Machine-learning estimates, not calculations

ML-HSE06 run on β-Ga2O3, interstitial Mn atom with one Al atom in place of a host Ga atom as its nearest neighbour finished: binding energy associated with Al_Ga(0) + Mn_i(0) → Al_Ga–Mn_i(0) = -0.01 eV
ML-r2SCAN run on bixbyite Y2O3, +2 state of interstitial Ge finished: energy barrier for diffusion (excluding formation) = 1.52 eV
surrogate HSE06 run on zinc-blende GaAs, tellurium on the arsenic site beside a molybdenum atom occupying a gallium site finished: binding energy with the Fermi level at the conduction band's bottom = 0.68 eV
estimated r2SCAN run on SrTiO3, In on interstitial sites carrying total charge +1, tetragonal finished: long-range migration barrier = 1.06 eV
ML-HSE06 run on Si2N2O (space group Cmc21), Ga_O substitution beside Al on the Si site finished: binding energy of the +2 complex = 3.13 eV
surrogate HSE06 run on theta-Al2O3, Nb on Al's site next to Si on O's site (remark: shallow levels aren't counted) finished: transition level for +6/+4 relative to the VBM = 1.23 eV
ML-HSE06 run on α-quartz SiO2, Br on O's site next to Ga on O's site (remark: shallow levels aren't counted) finished: +1/0 level relative to the VBM = 3.3 eV
estimated HSE06 run on wurtzite ZnO, C occupying one O site immediately neighbouring the Co_i defect finished: fixed-charge binding energy (q = 0) = 1.24 eV
surrogate r2SCAN run on GeO2, diffusing Ag interstitials with charge 0, α-quartz finished: migration enthalpy = 0.21 eV
surrogate HSE06 run on tungstenite (WS2) (space group P63/mmc), one In atom in place of a host W atom and one Nb atom in place of a host W atom side by side (remark: shallow levels aren't counted) finished: -2/-3 charge-state transition energy above the VBM = 0.97 eV
ML-HSE06 run on rutile SnO2 (space group P42/mnm), In on Sn's site next to interstitial Be finished: binding energy for In_Sn(-1) + Be_i(+2) → In_Sn–Be_i(+1) = 1.2 eV
ML-estimated HSE06 run on 4H-SiC, interstitial Ni atom paired with one Ti atom in place of a host Si atom at nearest-neighbour distance finished: binding energy for E_F pinned at mid-gap = 0.55 eV
surrogate HSE06 run on crystalline InGaZnO4, with Ga and Zn ordered in rows, first-neighbour pair formed by a single Ti atom replacing Zn and one F atom in place of a host O atom finished: binding energy (positive if they attract) (between neutral defects) = -0.77 eV
ML-predicted HSE06 hybrid DFT run on diamond cubic Si (space group Fd-3m), interstitial vanadium (V, which isn't a vacancy) next to interstitial vanadium (V, which isn't a vacancy) finished: binding energy (positive if they attract) (Fermi level at the conduction band's bottom) = 1.5 eV
estimated HSE06 run on zircon, ZrSiO4, Cd on Si's site next to Li on Zr's site finished: binding energy (Fermi level at the valence band's top) = 0.92 eV
ML-estimated DFT (r2SCAN) run on HfO₄Si (space group No. 141), vanadium interstitial migration, zircon-type, neutral charge state finished: migration barrier = 0.85 eV